Machine-learning estimates, not calculations

When Fddd SrN6(011) on I-42d ZnCN2(110) is calculated with ML-estimated r²SCAN+rVV10, the interfacial work of separation is 0.5 J/m².
We ran ML-estimated r²SCAN+rVV10 on the Cu (111)–ZnO (10$\bar{1}$0) interface (remark: this method failed a lab check: a work of adhesion's change between two substrates) and found that its interfacial work of separation is 1.6 J/m².
When R-3c Ni3C(11-23) on Pna21 BiInO3(010) is calculated with ML-estimated r²SCAN+rVV10 (remark: this method failed a lab check: work of separation), the interfacial work of separation is 1.8 J/m².
When ZrS (001) covered by ScSb (100) is calculated with ML-estimated r²SCAN+rVV10, the interfacial work of separation is 0.5 J/m².
When P63/mmc Ta2GaC(0001) on Fd-3m ZnGa2O4(111) is calculated with ML-estimated r²SCAN+rVV10 (remark: this method failed a lab check: work of separation), the interfacial work of separation is 3.7 J/m².
When the Ag (001)–Bi$_{2}$O$_{3}$ (010) interface is calculated with ML-estimated r²SCAN+rVV10 (remark: this method failed a lab check: a work of adhesion's change between two substrates), the interfacial work of separation is 0.7 J/m².
When Ga(010) on VB(101) (CrB structure) is calculated with ML-estimated r²SCAN+rVV10 (remark: this method has passed no lab check, and failed one on pairs that react), the interfacial work of separation is 2.9 J/m².
We ran ML-estimated r²SCAN+rVV10 on I4/mmm Pa(101) on Fm-3m Au(100) and found that its interfacial work of separation is 4 J/m².